Crystal  Symmetry  Method  Result
Cs2SiSeS2  C2/m, monoclinic  ML-r2SCAN+rVV10  cohesive energy with spin-orbit coupling 3.81 eV/atom
TmSeO3N(101)  Pnma, orthorhombic  ML-r²SCAN  filled surface states above valence top 0.533 eV
Ca2FeH5  I4mm  ML-r²SCAN  electron density of states mass 3.2 m_e
Cr3ZnBe2O8  P-4m2, tetragonal  ML-r2SCAN+rVV10  elastic constant (C13) 150 GPa
AlGaSb (Al content 31.25%)/AlAsSb (Sb content 50%) heterostructure, (001) orientation, at the in-plane lattice constant of GaSb  -  ML-HSE06 with spin–orbit coupling  estimated second layer's gap 1.32 eV
MnNd2N3  Cm, monoclinic  ML-HSE06  electronic polarisability 15.4 Å³ per formula unit
AlInO2S  P4mm, tetragonal  ML-r²SCAN  universal anisotropy index 1.20
FeTlLi2O4  P2/m, monoclinic  ML-r2SCAN+U shifted to the HSE06 gap  direct absorption at 589 nm 0.0 per μm